compound; space group; method; predicted onset above band gap [eV]
Hg2MnCr2O6; C2/m, #12; ML-r2SCAN+U shifted to the HSE06 gap; 0.372